At the ML-r2SCAN meta-GGA level, monoclinic Ga2C (P2/m) shows an intrinsic resistivity at 300 K of 20.7 uOhm cm.

According to ML-r2SCAN meta-GGA, amorphous Ge69Ca15Co9Ba7 (remark: a learned potential made the glass) has a formation energy of -0.12 eV atom⁻¹.